{"compound": "monoclinic AlGa₈FeMoP", "space_group": "C2, #5", "method": "ML-r²SCAN", "energy of formation [eV/atom]": -0.1}
{"compound": "triclinic Ge₂Bi₅", "space_group": "P1, #1", "method": "ML-r2SCAN+rVV10", "energy of formation [eV/atom]": 0.1}
{"compound": "triclinic C₁₀H₉N₃O₂S₂", "space_group": "P1̄, #2", "method": "ML-r2SCAN+rVV10", "energy of formation [eV/atom]": -0.1}
{"compound": "triclinic AgFe₂V₃O₁₂", "space_group": "P1̄, #2", "method": "ML-r2SCAN+U", "energy of formation [eV/atom]": -1.8}
{"compound": "trigonal Pt₃Te₂", "space_group": "P3̄, #147", "method": "ML-r2SCAN+rVV10", "energy of formation [eV/atom]": -0.2}
{"compound": "tetragonal VNi₆In", "space_group": "P4/mmm, #123", "method": "ML-r²SCAN", "energy of formation [eV/atom]": -0.2}
{"compound": "monoclinic AgAuInAlO₄", "space_group": "P2/m, #10", "method": "ML-HSE06", "energy of formation [eV/atom]": -1.5}
{"compound": "orthorhombic Ba₂MgGe₃", "space_group": "Fmmm, #69", "method": "ML-r²SCAN", "energy of formation [eV/atom]": -0.6}
{"compound": "ZnGeO4", "space_group": "C2/m", "method": "ML-HSE06", "energy of formation [eV/atom]": -1.1}
{"compound": "hexagonal ScPt₂Zn₃", "space_group": "P6/mmm, #191", "method": "ML-r²SCAN", "energy of formation [eV/atom]": -0.7}
{"compound": "Sr2CaAs2", "space_group": "Ibam", "method": "ML-r2SCAN+rVV10", "energy of formation [eV/atom]": -1.3}
{"compound": "monoclinic Rb₂BH₄", "space_group": "P2₁/m, #11", "method": "ML-r²SCAN", "energy of formation [eV/atom]": -0.3}